# Approximate values from a learned model (not simulated directly)

We ran ML-r²SCAN on amorphous Si61Y28La11 oxide (remark: a learned potential made the glass) and found that its estimated gap with tail states is 4.61 eV.
When amorphous antimony-selenium-sulfur (8 at.% Sb, 5 at.% Se and 87 at.% S) is calculated with ML-r2SCAN+D3 (remark: a learned potential made the glass), the estimated gap without tail states is 2.05 eV.
We ran ML-HSE06 on amorphous Si-Nb-Al-O (cation ratio Si:Nb:Al = 45:33:22) (remark: a learned potential made the glass) and found that its estimated gap with tail states is 4.52 eV.
We ran ML-r²SCAN on amorphous Si-Y-Sr-O (cation ratio Si:Y:Sr = 67:30:3) (remark: a learned potential made the glass) and found that its estimated gap with tail states is 4.70 eV.
When amorphous Mg-Al-Sn-O (cation ratio Mg:Al:Sn = 39:34:27) is calculated with ML-r²SCAN (remark: a learned potential made the glass), the estimated gap with tail states is 3.17 eV.
We ran ML-r²SCAN on amorphous Si-Ta-O (cation ratio Si:Ta = 72:28) (remark: a learned potential made the glass) and found that its estimated gap with tail states is 4.21 eV.
We ran ML-r2SCAN+D3 on amorphous germanium-antimony-tellurium-selenium (16 at.% Ge, 5 at.% Sb, 71 at.% Te and 8 at.% Se) (remark: a learned potential made the glass) and found that its estimated gap without tail states is 0.97 eV.
We ran ML-HSE06 on amorphous silicon-arsenic-antimony-sulfur (9 at.% Si, 21 at.% As, 13 at.% Sb and 57 at.% S) (remark: a learned potential made the glass) and found that its estimated gap without tail states is 2.65 eV.
We ran ML-HSE06 on amorphous Si97Sc3 oxynitride with 14% N (remark: a learned potential made the glass) and found that its estimated gap with tail states is 4.90 eV.
When amorphous gallium-silicon-antimony-tellurium (38 at.% Ga, 34 at.% Si, 13 at.% Sb and 15 at.% Te) is calculated with ML-r2SCAN+D3 (remark: a learned potential made the glass), the estimated gap without tail states is 1.38 eV.
When amorphous gallium-germanium-arsenic-tellurium-sulfur (9 at.% Ga, 10 at.% Ge, 25 at.% As, 46 at.% Te and 10 at.% S) is calculated with ML-HSE06 (remark: a learned potential made the glass), the estimated gap without tail states is 1.48 eV.
We ran ML-r²SCAN on amorphous Al84Ga11Ti5 oxide (remark: a learned potential made the glass) and found that its estimated gap with tail states is 3.38 eV.